Estimates for ideal, clean interfaces

Within estimated r²SCAN+rVV10, Ti2O(01-11) (P-3m1) grown on Nb6C5(021) (C2/m) is found to have a work of separation W_sep of 3.84 J m-2.

PrMg(100) (Pm-3m) grown on BeSe(110) (F-43m) was studied in estimated r²SCAN+rVV10 (remark: this method failed a lab check: work of separation), where its work of separation W_sep equals 1.08 J m-2.

Au(100) (Fm-3m) grown on RbHoS2(0001) (R-3m) was studied in estimated r²SCAN+rVV10 (remark: this method failed a lab check: work of separation), where its work of separation W_sep equals 0.35 J m-2.

Ti(10-11) (P6_3/mmc) grown on RbAgO(110) (I4/mmm) was studied in estimated r²SCAN+rVV10 (remark: this method failed a lab check: work of separation), where its work of separation W_sep equals 2.93 J m-2.

Within estimated r²SCAN+rVV10, AcH2(111) (Fm-3m) grown on Er(0001) (P6_3/mmc) is found to have a work of separation W_sep of 1.72 J m-2.

Within estimated r²SCAN+rVV10, Pb(100) (Fm-3m) grown on Ge4As2Te7(0001) (R-3m) (remark: this method failed a lab check: work of separation) is found to have a work of separation W_sep of 0.48 J m-2.

CsGeI3(11-20) (R3m) grown on InP(110) (F-43m) was studied in estimated r²SCAN+rVV10, where its work of separation W_sep equals 0.34 J m-2.

P63/mmc NiSb(10-10) on Cmcm La3TaO7(100) was studied in estimated r²SCAN+rVV10 (remark: this method failed a lab check: work of separation), where its work of separation W_sep equals 0.65 J m-2.

Within estimated r²SCAN+rVV10, SrSnO3(001) (Pnma) grown on Na2Se(110) (Fm-3m) is found to have a work of separation W_sep of 0.96 J m-2.

Within estimated r²SCAN+rVV10, Rh(111) on a ZnAl2O4(001) substrate (remark: this method failed a lab check: a work of adhesion's change between two substrates) is found to have a work of separation W_sep of 1.32 J m-2.

ErSb(100) (Fm-3m) grown on Na3AgO2(110) (Ibam) was studied in estimated r²SCAN+rVV10 (remark: this method failed a lab check: work of separation), where its work of separation W_sep equals 1.04 J m-2.

Na(111) (Im-3m) grown on Au2O3(010) (Fdd2) was studied in estimated r²SCAN+rVV10 (remark: this method failed a lab check: work of separation), where its work of separation W_sep equals 3.77 J m-2.

Within estimated r²SCAN+rVV10, P4/mmm FePt(101) on Fddd RuGa2(001) (remark: this method failed a lab check: work of separation) is found to have a work of separation W_sep of 3.86 J m-2.

Within estimated r²SCAN+rVV10, Li3Sb(111) (Fm-3m) grown on Na2S(111) (Fm-3m) is found to have a work of separation W_sep of 0.71 J m-2.

Ta(100) (Im-3m) grown on Gd2BiO2(103) (I4/mmm) was studied in estimated r²SCAN+rVV10, where its work of separation W_sep equals 2.78 J m-2.

Ce(001) on a ZnTiO3(0001) substrate was studied in estimated r²SCAN+rVV10 (remark: this method failed a lab check: a work of adhesion's change between two substrates), where its work of separation W_sep equals 2.39 J m-2.